Estimated by a model fitted to DFT

cubic diamond (C), extra, interstitial N atom beside Si in place of one C atom by ML-HSE06 (remark: shallow levels aren't counted) => 0/-1 thermodynamic level (from VBM) 3.1 eV
ZrSiO4 [I41/amd], substitutional Nb on the Si sublattice beside C replacing a Zr atom by surrogate HSE06 => fixed-charge binding energy (q = -1) 2.19 eV
cubic BN, complex of interstitial F and a F_i interstitial by ML-estimated HSE06 (remark: shallow levels aren't counted) => ε(-1/-2) above the valence band maximum 2.89 eV
monoclinic HfO2, Ti_int in the 0 charge state by ML-predicted r2SCAN => migration barrier 2.54 eV
wurtzite GaN, nearest-neighbor pair of yttrium in place of one gallium atom and a fluorine atom occupying a nitrogen site by ML-HSE06 (remark: shallow levels aren't counted) => E(+2/0) − E_VBM 2.54 eV
diamond-cubic Ge, S_Ge-O_i pair by surrogate HSE06 (remark: shallow levels aren't counted) => ε(+1/0) above the valence band maximum 0.3 eV
2H-WSe2, nearest-neighbor pair of a H interstitial and In at a W site by surrogate HSE06 => binding energy of the neutral pair 1.64 eV
zinc-blende GaAs, I on As's site next to interstitial Li by ML-predicted HSE06 (remark: shallow levels aren't counted) => ε(+3/+1) above the valence band maximum 0.9 eV
beta-Si3N4 [P63/m], first-neighbour pair formed by substitutional B on the Si site and one Cd atom in place of a host Si atom by ML-HSE06 => energy released by the reaction B_Si(-1) + Cd_Si(-2) → B_Si–Cd_Si(-3) -0.91 eV
GeO2, interstitially diffusing Al with charge -1, α-quartz by ML-r2SCAN => rate-limiting migration barrier 2 eV
quartz (SiO2) [P3221], first-neighbour pair formed by substitutional Hf on the Si site and interstitial C by surrogate HSE06 => binding energy (positive if they attract) (between neutral defects) 0.7 eV
rhombohedral LaAlO3 [R-3c], vacancy on the La site beside a Sn atom occupying an Al site by estimated HSE06 (remark: shallow levels aren't counted) => position of the -1/-2 level above the VBM 0.64 eV